Estimates, from a fitted model

Columns: ML-estimated band gap [electron-volts]; ML-estimated melting point [K]
cadmium gallium chloride CdGaCl4 | 4.42 570
Zn0.01Ga0.99P0.97Se0.03 | 2.26 1600
SrAlBO4 | 6.59 1800
europium gadolinium chromium oxide Eu0.98Gd0.02CrO4 | 1.42 1600
Ni24H56BiCl9N4 | 2.39 650
orthorhombic Rb2P1.5As1.5 (Fmmm) | 1.14 860
barium cerium magnesium phosphide Ba2Ce3Mg13P13 | 1.02 1700
AgCu2AsSe4 | 0.68 820
YCeS2.85O0.15 | 1.56 1900
Na2KSbS4 | 2.90 870
tantalum thallium oxide TaTl3O4 | 2.76 990
NiS0.9Te0.1 | 0.24 1300
Mg2BN2Br | 4.56 1400
ZnMg4TbClO6 | 5.03 2000
BrNbN2 | 1.58 1200
Na0.9Zn0.07Si1.93Ga0.1N3 | 5.25 1800
Ba0.99Sr0.01SiN2 (Cmce) | 4.12 1900
barium tantalum samarium oxide Ba3Ta3SmO12 | 4.24 2000
Ag2Te6H3ClO4S | 2.02 640
Cs6AsO5Br | 3.39 970
HgCdGeS4 | 2.48 1100
monoclinic BaIn2As4O14 (C2/c) | 3.51 1400
Ag2Ga2Se3S | 2.00 1100
NiSi2S2N2 | 2.08 1500
Be2Er2SiIn6O16 | 4.07 1900
strontium manganese sulfide Sr2MnS3 | 2.66 1800
CrSI | 1.23 1100
TlCr1.2Hf0.8Se4 | 0.62 1300
cesium copper vanadium oxide CsCuVO4 | 1.86 1200
Sr2Ni0.53Zn0.47TeO6 | 3.81 1800
cadmium beryllium sulfide Cd0.9Be0.1S | 2.63 1500
V0.04Ga0.96SiTe3 | 0.92 890